Estimates, from a fitted model

# ML-estimated Poisson's ratio; ML-estimated Debye temperature θ_D [K]; ML-estimated bulk modulus [GPa]; ML-estimated enthalpy of formation [eV/atom]; ML-estimated heat conductivity [W/(m K)]
CsGeAl₃O₇ = 0.27, 454, 75, -2.94, 2.74
Sm3SiAgS7 = 0.28, 286, 71, -1.74, 0.89
AlN4SiTi6 = 0.22, 721, 207, -1.49, 7.3
SrRu2 = 0.36, 217, 121, 0.11, 13.5
RbEuI₂Cl = 0.30, 132, 17.5, -2.07, 0.76
CsY₂K₃Se₅ = 0.27, 197, 27.3, -1.79, 1.08
AuSi = 0.35, 233, 113, -0.05, 34.0
CaHf₃O₇ = 0.28, 472, 177, -3.80, 2.58
Ti₂Hf₃C₂N₂.₉₇As₀.₀₃ (space group #225) = 0.21, 584, 262, -1.57, 22.1
Hf₂Zr₃Ti₃N₂ = 0.27, 338, 137, -0.89, 21.9
Ni₂C = 0.35, 448, 218, 0.07, 26.5
SrSi₄ = 0.25, 423, 70, -0.24, 15.9
Ba₀.₉₂Ni₄Sb₈.₈Sn₃.₂ (space group #204) = 0.26, 262, 79, -0.32, 13.4
Sr₆Ag₂₃ (space group #225) = 0.34, 192, 59, -0.16, 61
TbAlPt₃ = 0.32, 265, 162, -1.11, 17.8
Mg₁₃O₁₅Zn₂ = 0.21, 825, 159, -2.94, 9.2
YbGdBr6 = 0.28, 143, 19.0, -2.11, 0.93
(NH₄)₂SbI₆ = 0.30, 136, 10.5, -0.31, 1.04
Be₃Al₃ZnCo₃B₅ = 0.22, 712, 174, -0.31, 23.6
Mo₅AsP₂ = 0.30, 406, 230, -0.45, 12.2
DyCo₄Au = 0.32, 301, 145, -0.25, 15.8
MgFe₂ = 0.28, 409, 101, 0.02, 21.2
BaSi₄ = 0.26, 376, 57, -0.29, 11.9
ZrCr₅Si₃B₂ = 0.18, 640, 181, -0.48, 7.3